# Neural-network predictions for real and hypothetical materials

- TiCu2YO4 (P-3m1): ML-r2SCAN shifted to the HSE06 gap ordinary refractive index at 589 nm 2.74
- CdCu2SiS4 (I-42m): ML-r2SCAN shifted to the HSE06 gap ordinary refractive index at 589 nm 2.66
- MoZrCaO6 (P312): ML-r2SCAN shifted to the HSE06 gap ordinary refractive index at 589 nm 2.31
- LaKSeS (R3m): ML-r2SCAN+rVV10 shifted to the HSE06 gap ordinary refractive index at 589 nm 2.37
- Ba2CuGe2O7 (P-421m): ML-r2SCAN shifted to the HSE06 gap ordinary refractive index at 589 nm 1.76
- Ba2F2Se (P-3m1): ML-r2SCAN+rVV10 shifted to the HSE06 gap ordinary refractive index at 589 nm 1.93
- BiGaAg2Hf2 (I-42d): ML-r2SCAN shifted to the HSE06 gap with spin–orbit coupling ordinary refractive index at 589 nm 4.56
- potassium hexafluorovanadate(V) (R-3): ML-r2SCAN shifted to the HSE06 gap with spin–orbit coupling ordinary refractive index at 589 nm 1.69
- MgBeSi2As4 (I-4): ML-r2SCAN shifted to the HSE06 gap ordinary refractive index at 589 nm 3.42
- ordered K0.5Na0.5AgCl2 (I-42m): ML-r2SCAN+rVV10 shifted to the HSE06 gap ordinary refractive index at 589 nm 1.85
- Mn2AgAsSe4 (I-42m): ML-r2SCAN+rVV10 shifted to the HSE06 gap ordinary refractive index at 589 nm 3.44
- ZrNiAsO6 (P42nm): ML-r2SCAN+U shifted to the HSE06 gap ordinary refractive index at 589 nm 2.94
- AuK5Sb2 (R-3m): ML-r2SCAN+rVV10 shifted to the HSE06 gap ordinary refractive index at 589 nm 2.74
- B20H13I (R-3): ML-r2SCAN+rVV10 shifted to the HSE06 gap ordinary refractive index at 589 nm 1.97
- KU2Sb3O12 (R-3c): ML-r2SCAN+U shifted to the HSE06 gap ordinary refractive index at 589 nm 1.98
- ScHBrI (P63mc): ML-r2SCAN+rVV10 shifted to the HSE06 gap ordinary refractive index at 589 nm 2.61
- TlBiWO8Ti (I-4): ML-r2SCAN shifted to the HSE06 gap ordinary refractive index at 589 nm 2.49
- PuInLi2O2Se2 (P4mm): ML-r2SCAN shifted to the HSE06 gap ordinary refractive index at 589 nm 2.49
- ordered MgTe0.5S0.5 (R-3m): ML-r2SCAN shifted to the HSE06 gap with spin–orbit coupling ordinary refractive index at 589 nm 2.76
- Ba6Sb3Br2Cl (P-3m1): ML-r2SCAN+rVV10 shifted to the HSE06 gap ordinary refractive index at 589 nm 3.03
- MgBa4S5 (R-3m): ML-r2SCAN+rVV10 shifted to the HSE06 gap ordinary refractive index at 589 nm 2.26
- ZnMnScLaO6 (R-3): ML-r2SCAN+U shifted to the HSE06 gap ordinary refractive index at 589 nm 2.32
- gallium phosphite (P63/m): ML-r2SCAN shifted to the HSE06 gap ordinary refractive index at 589 nm 1.61
- AcLi2BSe4 (I-42m): ML-r2SCAN shifted to the HSE06 gap ordinary refractive index at 589 nm 2.55